Estimates from a network trained on simulations for materials that may not exist (not first-principles results):

compound	theory	remark	work of separation [J/m²]
2L-NiGa2S4	ML-r2SCAN+rVV10	this method failed a lab check	0.271
2L-NiSO3	ML-r2SCAN+rVV10	this method failed a lab check	0.326
2L-NbCoTe4	ML-r2SCAN+rVV10	this method failed a lab check	0.365
2L-InOCl	ML-r2SCAN+rVV10	this method failed a lab check	0.211
bilayer HfTeSe	ML-r2SCAN+rVV10	this method failed a lab check	0.287
bilayer TeNbS4	ML-r2SCAN+rVV10	this method failed a lab check	0.318
2L-CdI2O4	ML-r2SCAN+rVV10	this method failed a lab check	0.646
2L-ThNI	ML-r2SCAN+rVV10	this method failed a lab check	0.277
2L-V2Te5	ML-r2SCAN+rVV10	this method failed a lab check	0.350
2L-GaGeTe	ML-r2SCAN+rVV10	this method failed a lab check	0.251
2L-GaTe	ML-r2SCAN+rVV10	this method failed a lab check	0.232
2L-V2Te2O7F2	ML-r2SCAN+rVV10	this method failed a lab check	0.795
bilayer Zn(OH)2	ML-r2SCAN+rVV10	this method failed a lab check	0.530
2L-HfTiSe4	ML-r2SCAN+rVV10	this method failed a lab check	0.306
2L-Ti2PS2	ML-r2SCAN+rVV10	this method failed a lab check	0.371
bilayer LiTa2S4	ML-r2SCAN+rVV10	this method failed a lab check	0.395
2L-As2S3	ML-r2SCAN+rVV10	this method failed a lab check	0.261
2L-BiSe2O5(OH)	ML-r2SCAN+rVV10	this method failed a lab check	0.300
2L-NbRhS4	ML-r2SCAN+rVV10	this method failed a lab check	0.343
bilayer TcBr3	ML-r2SCAN+rVV10	this method failed a lab check	0.226
2L-MgAl2Se4	ML-r2SCAN+rVV10	this method failed a lab check	0.234
bilayer Zr2TiS2	ML-r2SCAN+rVV10	this method failed a lab check	0.435
bilayer InSe	ML-r2SCAN+rVV10	this method failed a lab check	0.240
bilayer CeHI2	ML-r2SCAN+rVV10	this method failed a lab check	0.246
2L-La2Se3	ML-r2SCAN+rVV10	this method failed a lab check	0.313
2L-CrSe3	ML-r2SCAN+rVV10	this method failed a lab check	0.367
bilayer PtTe2Br2 (group 12)	ML-r2SCAN+rVV10	this method failed a lab check	0.286
2L-MgCl2	ML-r2SCAN+rVV10	this method failed a lab check	0.168
2L-Ta3MnSe8	ML-r2SCAN+rVV10	this method failed a lab check	0.340
bilayer Na2Sn(OH)6	ML-r2SCAN+rVV10	this method failed a lab check	0.434
bilayer In2Te5 (group 15)	ML-r2SCAN+rVV10	this method failed a lab check	0.283
2L-NbCoTe2	ML-r2SCAN+rVV10	this method failed a lab check	0.372